Estimated by a model fitted to DFT

- zinc-blende AlAs, interstitial nitrogen diffusion, 1+ charge state: ML-predicted DFT-r2SCAN migration barrier 1.47 eV
- wurtzite ZnO (P63mc), Ti on Zn's site next to interstitial Fe: surrogate DFT-HSE06 (remark: shallow levels aren't counted) transition level above valence band (+3/+2) 1.28 eV
- diamond cubic Si (Fd-3m), Cl on Si's site next to interstitial Cu: ML-predicted DFT-HSE06 (remark: shallow levels aren't counted) transition level above valence band (+1/0) 0.64 eV
- 4H-SiC, complex formed by an arsenic-on-silicon substitution and an arsenic-on-carbon substitution: estimated DFT-HSE06 binding energy (positive if they attract) (Fermi level at mid-gap) -0.53 eV
- bixbyite In$_2$O$_3$, interstitial hydrogen diffusion, 1- charge state: surrogate DFT-r2SCAN migration barrier 1.43 eV
- monoclinic ZrO$_2$ (P2$_1$/c), complex formed by antisite zirconium on the oxygen sublattice and a scandium-on-zirconium substitution: estimated DFT-HSE06 binding energy (positive if they attract) (between neutral defects) 4.06 eV
- alpha-quartz GeO2 (P3121), Ti on Ge's site next to interstitial Cl: ML-estimated DFT-HSE06 (remark: shallow levels aren't counted) transition level above valence band (0/-1) 3.58 eV
- rutile TiO$_2$, interstitial iron diffusion, 1+ charge state: ML-estimated DFT-r2SCAN migration barrier 0.74 eV
- diamond-cubic Ge (Fd-3m), N on Ge's site next to Ti on Ge's site: ML-predicted DFT-HSE06 binding energy (positive if they attract) (N_Ge(+1) + Ti_Ge(0) → N_Ge–Ti_Ge(+1)) 0.77 eV
- monoclinic Ga$_2$O$_3$, complex formed by a zinc-on-gallium substitution and a silicon-on-oxygen substitution: surrogate DFT-HSE06 binding energy (positive if they attract) (Fermi level at mid-gap) 2.38 eV
- h-BN (P63/mmc), Cd on B's site next to Si on B's site: estimated DFT-HSE06 (remark: shallow levels aren't counted) transition level above valence band (0/-1) 4.2 eV
- α-Al$_2$O$_3$ (R-3c), complex formed by a zirconium-on-aluminum substitution and a phosphorus-on-oxygen substitution: ML-predicted DFT-HSE06 binding energy (positive if they attract) (P_O(+4) + Zr_Al(+1) → P_O–Zr_Al(+5)) -1.05 eV
- ordered zinc-blende Si$_{0.5}$Ge$_{0.5}$, interstitial chromium diffusion, neutral charge state: surrogate DFT-r2SCAN migration barrier 0.82 eV
- wurtzite AlN (P63mc), Mn on Al's site next to Mn on Al's site: ML-estimated DFT-HSE06 binding energy (positive if they attract) (between neutral defects) 0.52 eV
- Hf1 O2 (Pca2$_1$), complex formed by a nitrogen-on-oxygen substitution and an indium-on-hafnium substitution: ML-predicted DFT-HSE06 binding energy (positive if they attract) (In_Hf(-1) + N_O(+1) → In_Hf–N_O(0)) 0.47 eV
- sinoite (Si$_2$N$_2$O), complex formed by a magnesium-on-silicon substitution and a fluorine-on-oxygen substitution: estimated DFT-HSE06 binding energy (positive if they attract) (F_O(+1) + Mg_Si(-2) → F_O–Mg_Si(-1)) 3 eV
- diamond (C), complex formed by nickel at an interstitial site and substitutional calcium: estimated DFT-HSE06 (remark: shallow levels aren't counted) transition level above valence band (0/-1) 2.69 eV
- wurtzite GaN, complex formed by a vacant gallium site and a phosphorus-on-gallium substitution: ML-DFT-HSE06 binding energy (positive if they attract) (P_Ga(+2) + v_Ga(0) → P_Ga–v_Ga(+2)) 0.86 eV
- wurtzite BeO, complex formed by iron at an interstitial site and chlorine at an interstitial site: surrogate DFT-HSE06 (remark: shallow levels aren't counted) transition level above valence band (+2/+1) 3.72 eV
- zinc-blende InP, complex formed by a zirconium-on-indium substitution and a sulfur-on-phosphorus substitution: ML-predicted DFT-HSE06 binding energy (positive if they attract) (Fermi level at mid-gap) -0.43 eV
- zinc-blende GaSb (F-43m), complex formed by nitrogen at an interstitial site and copper at an interstitial site: ML-estimated DFT-HSE06 binding energy (positive if they attract) (Cu_i(+1) + N_i(-1) → Cu_i–N_i(0)) 0.67 eV
- ZB GaAs, complex formed by a titanium-on-gallium substitution and a rhenium-on-gallium substitution: ML-predicted DFT-HSE06 (remark: shallow levels aren't counted) transition level above valence band (+2/+1) 0.31 eV
- quartz (SiO$_2$) (P3$_2$21), complex formed by the oxygen self-interstitial and an aluminum-on-silicon substitution: ML-predicted DFT-HSE06 binding energy (positive if they attract) (Fermi level at the valence band's top) 1.77 eV
- bixbyite Y$_2$O$_3$, vacancy-mediated phosphorus diffusion on the oxygen sublattice, 1- charge state: ML-DFT-r2SCAN migration barrier 2.81 eV
- rhombohedral LaAlO$_3$, complex formed by a silicon-on-lanthanum substitution and a phosphorus-on-oxygen substitution: surrogate DFT-HSE06 (remark: shallow levels aren't counted) transition level above valence band (+8/+6) 0.62 eV
- sphalerite-type CdTe, complex formed by an yttrium-on-cadmium substitution and a chlorine-on-tellurium substitution: ML-DFT-HSE06 binding energy (positive if they attract) (Fermi level at the valence band's top) -0.14 eV
- HfSiO4 (I41/amd), Sb on Hf's site next to a vacancy of Si: surrogate DFT-HSE06 (remark: shallow levels aren't counted) transition level above valence band (0/-3) 2.73 eV
- ordered Hf$_{0.5}$Zr$_{0.5}$O$_2$ (Pc), complex formed by a vacant oxygen site and a germanium-on-zirconium substitution, an ordered alloy: surrogate DFT-HSE06 (remark: shallow levels aren't counted) transition level above valence band (+2/0) 3.42 eV
- bulk 2H-WS$_2$, interstitial tantalum diffusion, 1- charge state: ML-estimated DFT-r2SCAN migration barrier 1.55 eV
- bixbyite Sc$_2$O$_3$, interstitial bismuth diffusion, 3+ charge state: ML-DFT-r2SCAN migration barrier 1.9 eV
- rock-salt TiN, vacancy-mediated bromine diffusion on the nitrogen sublattice: ML-predicted DFT-r2SCAN migration barrier 3.68 eV
- O4 Si1 Zr1 (I4$_1$/amd), complex formed by carbon at an interstitial site and a gallium-on-zirconium substitution: estimated DFT-HSE06 (remark: shallow levels aren't counted) transition level below conduction band (-2/-3) 1.09 eV